# Surrogate-model predictions for possibly hypothetical materials

La$_6$GaTe$_5$ (P-3m1) was studied in ML-rev-vdW-DF2, where its predicted band gap E$_g$ equals 0.00 eV.
amorphous Ge12Se51Te37 was studied in ML-r²SCAN+rVV10 (remark: a learned potential made the glass), where its density (d) equals 4.88 g/cm3.
the amorphous SiO$_2$/HfO$_2$ interface with 10.9×10¹⁴ boron atoms per cm² added as an oxide layer was studied in ML-r²SCAN (remark: a learned potential made the glass; this method failed a lab check; the HfO2 is largely crystalline), where its threshold voltage shift ΔV$_{th}$ equals -0.140 V.
Pb migration by the vacancy mechanism in LaLu3Pb4O10 (P-42m) (charge: 2, path: the easiest) was studied in ML-r²SCAN on a learned potential's paths, where its migration energy ΔE$_m$ equals 1.83 eV.